At the ML-HSE06 level, PbCdZn4BeGa8Se20 (space group I-4) shows a predicted E_gap of 1.34 eV. According to ML-HSE06, Y₂Bi₁₂HfRuO₂₄ (space group R3̄, no. 148) has a predicted E_gap of 2.11 eV. At the ML-HSE06 level, LiScTe2 (space group R-3m) shows a predicted E_gap of 1.14 eV. At the ML-HSE06 level, C18H17N3O (space group P21) shows a predicted E_gap of 3.82 eV.